# Neural-network predictions (not first-principles results)

[ML-HSE06 + spin-orbit coupling] interface of In0.4375Al0.5625As0.6875Sb0.3125 with In0.875Al0.125As0.3125P0.6875, pseudomorphic on InP(001) (remark: this method failed a lab check): conduction band offset (In0.875Al0.125As0.3125P0.6875 relative to In0.4375Al0.5625As0.6875Sb0.3125) = -0.40 eV
[ML-HSE06 + spin-orbit coupling] InP0.6875Sb0.3125/In0.0625Al0.9375P0.625Sb0.375 on Al0.5Ga0.5Sb(001) (remark: this method failed a lab check): conduction band offset (In0.0625Al0.9375P0.625Sb0.375 relative to InP0.6875Sb0.3125) = 0.36 eV
[ML-HSE06 + spin-orbit coupling] interface of GaP0.75As0.25 with GaP, pseudomorphic on AlP(001) (remark: this method failed a lab check): conduction band offset (GaP relative to GaAs0.25P0.75) = -0.06 eV
[ML-HSE06 + spin-orbit coupling] interface of Ge with Zn0.8125Hg0.1875Se, pseudomorphic on In0.1875Al0.8125P(110) (remark: this method failed a lab check): conduction band offset (Hg0.1875Zn0.8125Se relative to Ge) = -0.13 eV
[ML-HSE06 + spin-orbit coupling] interface of Zn0.8125Cd0.0625Mg0.125Te with In0.5625Ga0.4375As0.625Sb0.375, pseudomorphic on InAs(001) (remark: this method failed a lab check): conduction band offset (In0.5625Ga0.4375As0.625Sb0.375 relative to Zn0.8125Cd0.0625Mg0.125Te) = -1.25 eV
[ML-HSE06 + spin-orbit coupling] interface of In0.4375Al0.5625As0.875P0.125 with AlSb0.625As0.375, pseudomorphic on GaAs(110) (remark: this method failed a lab check): conduction band offset (AlAs0.375Sb0.625 relative to In0.4375Al0.5625As0.875P0.125) = -0.20 eV
[ML-HSE06 + spin-orbit coupling] interface of AlP0.75As0.25 with In0.375Al0.5625Ga0.0625As, pseudomorphic on GaAs(110) (remark: this method failed a lab check): conduction band offset (In0.375Al0.5625Ga0.0625As relative to AlAs0.25P0.75) = 0.24 eV
[ML-HSE06 + spin-orbit coupling] AlAs/In0.75Ga0.25As on InAs0.5625P0.4375(001) (remark: this method failed a lab check): conduction band offset (In0.75Ga0.25As relative to AlAs) = -0.77 eV
[ML-HSE06 + spin-orbit coupling] interface of Zn0.1875Mg0.8125Se0.6875Te0.3125 with MgSe, pseudomorphic on GaAs(001) (remark: this method failed a lab check): conduction band offset (MgSe relative to Zn0.1875Mg0.8125Se0.6875Te0.3125) = 0.06 eV
[ML-HSE06 + spin-orbit coupling] Si0.125Ge0.875/Al0.375Ga0.625As on GaAs(001) (remark: this method failed a lab check): conduction band offset (Al0.375Ga0.625As relative to Si0.125Ge0.875) = 0.23 eV
[ML-HSE06 + spin-orbit coupling] interface of Ge0.71875Si0.28125 with Si0.46875Ge0.46875Sn0.0625, pseudomorphic on GaAs(110) (remark: this method failed a lab check): conduction band offset (Si0.46875Ge0.46875Sn0.0625 relative to Si0.28125Ge0.71875) = -0.08 eV
[ML-HSE06 + spin-orbit coupling] interface of Cd0.75Zn0.25Se with Al0.6875In0.3125As, pseudomorphic on InP(001) (remark: this method failed a lab check): conduction band offset (In0.3125Al0.6875As relative to Zn0.25Cd0.75Se) = 0.80 eV
[ML-HSE06 + spin-orbit coupling] Al0.9375Ga0.0625As0.3125P0.6875/Al0.6875Ga0.3125As on Al0.375Ga0.625P(001) (remark: this method failed a lab check): conduction band offset (Al0.6875Ga0.3125As relative to Al0.9375Ga0.0625As0.3125P0.6875) = 0.20 eV
[ML-HSE06 + spin-orbit coupling] interface of In0.125Al0.3125Ga0.5625P with In0.5Ga0.5As0.8125P0.1875, pseudomorphic on InP(001) (remark: this method failed a lab check): conduction band offset (In0.5Ga0.5As0.8125P0.1875 relative to In0.125Al0.3125Ga0.5625P) = -0.37 eV
[ML-HSE06 + spin-orbit coupling] interface of Al0.375Ga0.625As0.25Sb0.75 with GaSb, pseudomorphic on InAs(001) (remark: this method failed a lab check): conduction band offset (GaSb relative to Al0.375Ga0.625As0.25Sb0.75) = -0.06 eV
[ML-HSE06 + spin-orbit coupling] interface of Hg0.375Cd0.625S0.0625Se0.9375 with In0.4375Al0.4375Ga0.125As0.375P0.125Sb0.5, pseudomorphic on ZnTe(110) (remark: this method failed a lab check): conduction band offset (In0.4375Al0.4375Ga0.125As0.375P0.125Sb0.5 relative to Hg0.375Cd0.625S0.0625Se0.9375) = 0.95 eV
[ML-HSE06 + spin-orbit coupling] interface of Ga0.0625In0.9375As with In0.25Al0.75As0.3125Sb0.6875, pseudomorphic on Al0.9375Ga0.0625As(001) (remark: this method failed a lab check): conduction band offset (In0.25Al0.75As0.3125Sb0.6875 relative to In0.9375Ga0.0625As) = 0.71 eV
[ML-HSE06 + spin-orbit coupling] In0.0625Al0.25Ga0.6875N/Al0.125Ga0.875N on AlN(0001) (remark: this method failed a lab check): conduction band offset (Al0.125Ga0.875N relative to In0.0625Al0.25Ga0.6875N) = 0.08 eV
[ML-HSE06 + spin-orbit coupling] In0.1875Ga0.8125Sb/In0.4375Al0.5625P0.4375Sb0.5625 on In0.375Al0.625As(001) (remark: this method failed a lab check): conduction band offset (In0.4375Al0.5625P0.4375Sb0.5625 relative to In0.1875Ga0.8125Sb) = 0.08 eV
[ML-HSE06 + spin-orbit coupling] interface of Ga0.875Al0.125P with GaSb0.8125As0.1875, pseudomorphic on GaSb(001) (remark: this method failed a lab check): conduction band offset (GaAs0.1875Sb0.8125 relative to Al0.125Ga0.875P) = 0.36 eV
[ML-HSE06 + spin-orbit coupling] interface of GaSb0.0625P0.9375 with ZnS, pseudomorphic on Zn0.875Cd0.125S(001) (remark: this method failed a lab check): conduction band offset (ZnS relative to GaP0.9375Sb0.0625) = 0.04 eV
[ML-HSE06 + spin-orbit coupling] interface of Ga0.125Al0.875P with Ga0.0625In0.9375As, pseudomorphic on GaAs(001) (remark: this method failed a lab check): conduction band offset (In0.9375Ga0.0625As relative to Al0.875Ga0.125P) = -0.39 eV
[ML-HSE06 + spin-orbit coupling] interface of In0.0625Al0.3125Ga0.625Sb with Zn0.9375Mg0.0625Se0.1875Te0.8125, pseudomorphic on InAs(001) (remark: this method failed a lab check): conduction band offset (Zn0.9375Mg0.0625Se0.1875Te0.8125 relative to In0.0625Al0.3125Ga0.625Sb) = 0.08 eV
[ML-HSE06 + spin-orbit coupling] interface of In0.1875Al0.125Ga0.6875As with In0.4375Al0.3125Ga0.25P, pseudomorphic on GaAs(110) (remark: this method failed a lab check): conduction band offset (In0.4375Al0.3125Ga0.25P relative to In0.1875Al0.125Ga0.6875As) = 0.26 eV
[ML-HSE06 + spin-orbit coupling] interface of Al0.3125Ga0.6875As0.5P0.5 with GaAs, pseudomorphic on GaAs(001) (remark: this method failed a lab check): conduction band offset (GaAs relative to Al0.3125Ga0.6875As0.5P0.5) = -0.20 eV
[ML-HSE06 + spin-orbit coupling] interface of In0.4375Ga0.5625As0.625P0.375 with Ga0.8125Al0.1875As, pseudomorphic on InP(001) (remark: this method failed a lab check): conduction band offset (Al0.1875Ga0.8125As relative to In0.4375Ga0.5625As0.625P0.375) = 0.17 eV
[ML-HSE06 + spin-orbit coupling] In0.625Ga0.375P0.4375Sb0.5625/In0.5Ga0.5As0.3125Sb0.6875 on In0.75Al0.25As(001) (remark: this method failed a lab check): conduction band offset (In0.5Ga0.5As0.3125Sb0.6875 relative to In0.625Ga0.375P0.4375Sb0.5625) = -0.05 eV
[ML-HSE06 + spin-orbit coupling] interface of GaSb0.25As0.75 with InP0.6875As0.3125, pseudomorphic on GaAs(001) (remark: this method failed a lab check): conduction band offset (InAs0.3125P0.6875 relative to GaAs0.75Sb0.25) = -0.30 eV
[ML-HSE06 + spin-orbit coupling] interface of Al0.3125Ga0.6875As0.5P0.5 with Al0.3125Ga0.6875P0.625Sb0.375, pseudomorphic on GaAs(001) (remark: this method failed a lab check): conduction band offset (Al0.3125Ga0.6875P0.625Sb0.375 relative to Al0.3125Ga0.6875As0.5P0.5) = 0.07 eV
[ML-HSE06 + spin-orbit coupling] interface of AlSb0.5P0.5 with Al0.9375In0.0625As, pseudomorphic on InP(001) (remark: this method failed a lab check): conduction band offset (In0.0625Al0.9375As relative to AlP0.5Sb0.5) = 0.01 eV
[ML-HSE06 + spin-orbit coupling] In0.1875Ga0.8125As0.25Sb0.75/In0.25Al0.3125Ga0.4375Sb on GaSb(001) (remark: this method failed a lab check): conduction band offset (In0.25Al0.3125Ga0.4375Sb relative to In0.1875Ga0.8125As0.25Sb0.75) = 0.58 eV
[ML-HSE06 + spin-orbit coupling] interface of Ga0.1875In0.8125As with CdS, pseudomorphic on GaSb(110) (remark: this method failed a lab check): conduction band offset (CdS relative to In0.8125Ga0.1875As) = 0.33 eV